This document contains no calculations or measurements, only machine-learned estimates of what each named method would give. Some random noise has been added.

For a single Ag interstitial placed at the amorphous Y0.8Sr0.2O1.4-on-Si(001) interface (remark: an idealized interface; a learned potential made the glass), the dopant segregation energy (best interface site relative to the semiconductor interior, negative if the interface is preferred) expected from estimated r2SCAN is about -0.90 eV.
Next is one O atom in an interstitial position placed at the NiP (relaxed from COD 1537574)-on-Si(110) interface (remark: an idealized interface), where estimated r2SCAN puts the best-site segregation energy at about -1.14 eV.
For an interface between Cr3Ge and SiGe(001) containing an extra F atom between lattice sites (remark: an idealized interface), estimated r2SCAN gives the segregation energy (best interface site versus semiconductor bulk, negative values favour pile-up) as -1.75 eV.
Entry for the In_Si substitutional defect placed at the Ni3Ge-on-Si(110) interface (remark: an idealized interface): estimated r2SCAN segregation energy (dopant energy at the best interface site minus that inside the semiconductor) = about -1.2 eV.
In estimated r2SCAN, the minimum segregation energy (interface minus semiconductor interior, at the most favourable site) associated with the Cu interstitial sitting between the Ta2AlC (MAX phase) film and the Si(111) surface (remark: an idealized interface) is -1.28 eV.
In estimated r2SCAN, the solute segregation energy (energy with the dopant at its preferred interface site less that with it in the semiconductor) associated with Sn on a host lattice site located at the Si(110)/NiGe (MnP type) boundary (remark: an idealized interface) is 0.1 eV.
In the case of Ni at an interstitial site located at the SiGe(110)/Rh2P boundary (remark: an idealized interface), the interfacial dopant segregation energy from estimated r2SCAN is -1.8 eV.
For Ni2Ga3 on Si(001) with the Hf_i defect at the interface (remark: an idealized interface), the minimum segregation energy (interface minus semiconductor interior, at the most favourable site) at the estimated r2SCAN level of theory is -3.0 eV.
The estimated r2SCAN interface segregation energy (referenced to the dopant inside the semiconductor, negative if the best interface site attracts it) for Sb on the Si sublattice at the plane of contact between Gd and Si(001) (remark: an idealized interface) is -1.1 eV.
